Estimates, from a fitted model

Table. ML-estimated Debye characteristic temperature [K].
KAs2Sn2 = 204
ZnMnNi2Sb2 = 290
Sn0.6Te0.62Pb0.38Se0.4 = 184
Pt0.81Ru0.19 = 275
TiGaCu2 = 351
HfAu = 251
VCuGe = 394
SrSiAu3 = 180